| Crystal | Symmetry | Case | Functional | Remark | (1+/0) CTL above the VBM [eV] |
|---|---|---|---|---|---|
| tantalum cobalt arsenide (Ta₄Co₅As₅) | I4̄, tetragonal | O_As | ML-r2SCAN with HSE06 band edges | further charges may be stable | 0.71 |
| trirutile ZnTa₂O₆ | - | N_O | ML-r2SCAN with HSE06 band edges | further charges may be stable | 0.90 |
| rubidium tantalum chloride (RbTaCl₆) | C2/c, monoclinic | Yb_Rb | ML-r2SCAN+rVV10 with HSE06 band edges | further charges may be stable | 3.23 |
| YbNd₃B₃NO₁₂ | R3̄, rhombohedral | Va_O | ML-HSE06 | further charges may be stable; 4f levels left out | 2.16 |
| wurtzite-stannite Cu₂ZnSnS₄ | - | P_Sn | ML-r2SCAN with HSE06 band edges | further charges may be stable | 0.95 |
| SnO2 | C2221 | F on O's site | ML-r2SCAN with HSE06 band edges | further charges may be stable | 3.06 |
| ordered Cd₀.₇₅Zn₀.₂₅Se | P4̄3m, cubic | Ni_Zn | ML-HSE06 | further charges may be stable | 0.04 |
| cesium zinc hydride (Cs₃ZnH₅) | I4/mcm, tetragonal | Ba_Cs | ML-HSE06 | further charges may be stable | 3.43 |
| Al₇₂O₇₁N₂₄Se | Cm, monoclinic | Br_Se | ML-r2SCAN with HSE06 band edges | further charges may be stable | 4.43 |
| ordered Hg₀.₂Cd₀.₈S | I4̄m2, tetragonal | Hg_Cd | ML-r2SCAN+rVV10 with HSE06 band edges | further charges may be stable | 0.04 |
| Cd3SiO5 | P4/nmm | As on Si's site | ML-r2SCAN with HSE06 band edges | further charges may be stable | 2.52 |
| La₃AgSiS₇ | P6₃, hexagonal | Zr_La | ML-r2SCAN with HSE06 band edges | further charges may be stable | 2.12 |
| BaAgAs₃O₉ | Cm, monoclinic | Baᵢ | ML-HSE06 | further charges may be stable | 2.69 |
| CaSiN₂ | P2₁/c, monoclinic | S_N | ML-HSE06 | further charges may be stable | 3.45 |
| Bi₂Te₂S | R3̄m, rhombohedral | Hᵢ | ML-DD-RSH-CAM | further charges may be stable | 0.66 |
| Ba5OS4 | I-4m2 | S on O's site | ML-DD-RSH-CAM | further charges may be stable | 0.64 |
| cesium scandium antimonide (Cs₆ScSb₃) | P2₁/m, monoclinic | Scᵢ | ML-HSE06 | further charges may be stable | 1.13 |
| lutetium copper selenide (LuCuSe₂) | C2/m, monoclinic | Cuᵢ | ML-r2SCAN+rVV10 with HSE06 band edges | further charges may be stable | 1.91 |
| C₂₀H₁₄OS | P2₁/m, monoclinic | Sᵢ | ML-r2SCAN with HSE06 band edges | further charges may be stable | 0.26 |
| Ge₃N₄ | Fd3̄m, cubic | C_N | ML-HSE06 | further charges may be stable | 0.78 |
| magnesium sulfide (MgS) | Fm3̄m, cubic | Ga_S | ML-r2SCAN with HSE06 band edges | further charges may be stable | 2.25 |
| SbF₅ | I4/m, tetragonal | Sc_Sb | ML-HSE06 | further charges may be stable | 1.48 |
| lithium vanadium telluride (Li₃VTe₄) | P4̄3m, cubic | Va_V | ML-HSE06 | further charges may be stable | 0.55 |
| Cu2MgSnSe4 | I-4 | Al on Mg's site | ML-HSE06 | further charges may be stable | 0.99 |
| ordered K₀.₅Li₀.₅O | P6₃/mmc, hexagonal | Va_O | ML-r2SCAN with HSE06 band edges | further charges may be stable | 0.70 |
| SrCuF4 | Cmc21 | F vacancy | ML-DD-RSH-CAM | further charges may be stable | 5.42 |
| AlF3 | R-3c | Be on Al's site | ML-HSE06 | further charges may be stable | 1.08 |
| HoPdBi intermetallic | F4̄3m, cubic | La_Bi | ML-r2SCAN with HSE06 band edges | further charges may be stable; 4f levels left out | 0.01 |
| MgSO₄ | R3̄c, rhombohedral | S_Mg | ML-r2SCAN with HSE06 band edges | further charges may be stable | 2.87 |
| In5As3P2 | Cmc21 | interstitial In | ML-r2SCAN with HSE06 band edges | further charges may be stable | 0.82 |
| C₃H₁₀N₂O₅ | Pna2₁, orthorhombic | H_N | ML-HSE06 | further charges may be stable | 1.49 |
| high-temperature BaGeO₃ | - | F_O | ML-HSE06 | further charges may be stable | 3.91 |